A fitted model's guesses for known or invented materials (not calculations)

ML-r2SCAN+rVV10 gives C₅H₅PtIN₃O (C2/c) a transverse acoustic velocity of 1.39 km s⁻¹.
ML-r2SCAN gives Hf₇ScV₄Ni₁₆As₁₆ (C222) a transverse acoustic velocity of 2.89 km s⁻¹.
ML-r2SCAN predicts that Zr₃Nb₃Co₂Sb₆ (C2/m) has a transverse acoustic velocity of 2.76 km s⁻¹.
ML-r2SCAN predicts that YMn₂Zn₄ (I4/mmm) has a transverse acoustic velocity of 2.72 km s⁻¹.
ML-r2SCAN+rVV10 gives Gd₂Zr₃MnTl₂S₁₂ (P1̄) a transverse acoustic velocity of 2.03 km s⁻¹.
ML-r2SCAN+rVV10 gives C18H12CoSb2Se2 (P21/c) a transverse acoustic velocity of 1.96 km s⁻¹.
ML-r2SCAN+rVV10 gives Ca₄SeS₇O₂₄ (P6̄) a transverse acoustic velocity of 2.61 km s⁻¹.
ML-r2SCAN gives Y₄GaAg₈C₃Se (I4/mmm) a transverse acoustic velocity of 2.29 km s⁻¹.